# Machine-learning estimates (not simulated directly)

Q: What does ML-hybrid DFT (HSE06) give for NbMnRuGe (space group #216)?
A: The predicted bandgap energy is 0.40 eV.

Q: What does ML-hybrid DFT (HSE06) give for Te₅O (space group #15)?
A: The predicted bandgap energy is 0.17 eV.

Q: What does ML-GW (G0W0 from r2SCAN) give for ZrZn₈Ge₃Si₄P₁₆ (space group #82)?
A: The predicted bandgap energy is 1.87 eV.

Task: estimate the ML-hybrid DFT (HSE06) result for LaGaTeO₆ (space group #11).
Answer: predicted bandgap energy 4.74 eV